Estimates from a network trained on simulations (not simulated directly).

Calculations on Ba2CaCdB4O10 (space group C2) with ML-DFT (r2SCAN) (remark: without LO-TO splitting) yield a top optical phonon of 1415 cm⁻¹.